| Crystal | Space group | Theory | Surface formation energy [J/m^2] |
|---|---|---|---|
| (1 1 2) TaNbW surface | No. 129 | ML-r²SCAN | 2.91 |